According to ML-r²SCAN, Sm3Ru (Pnma) has an ε_2^inter(1.25 eV) of 31.1.
According to ML-r²SCAN, Sc3Pd12Ga (#123) has an ε_2^inter(1.25 eV) of 15.3.
At the ML-r²SCAN level, La6Y4Al3Zn3 (#2) shows an ε_2^inter(1.25 eV) of 35.1.
At the ML-r²SCAN level, MnGaAl3 (#107) shows an ε_2^inter(1.25 eV) of 32.0.
According to ML-r²SCAN, P9RhSn2 (#123) has an ε_2^inter(1.25 eV) of 21.1.
According to ML-r²SCAN, Mg5Sb5Pt6Rh10Au2 (#160) has an ε_2^inter(1.25 eV) of 30.1.
At the ML-r²SCAN level, Ge3Te2Se (#12) shows an ε_2^inter(1.25 eV) of 67.
At the ML-r2SCAN+rVV10 level, La5V7SbS6 (#12) shows an ε_2^inter(1.25 eV) of 19.5.
At the ML-r²SCAN level, Sc2FeGaC (#123) shows an ε_2^inter(1.25 eV) of 20.4.
At the ML-r²SCAN level, Mg4Zn15As (#123) shows an ε_2^inter(1.25 eV) of 48.6.
At the ML-r²SCAN level, IrAuSn4 (#123) shows an ε_2^inter(1.25 eV) of 27.6.
At the ML-r²SCAN level, Sr2Mg19Al5Au4 (#10) shows an ε_2^inter(1.25 eV) of 43.3.